At the ML-r²SCAN level, Zr3Tc2Tl [P-3m1, No. 164] shows an elastic tensor component C11 of 243 GPa.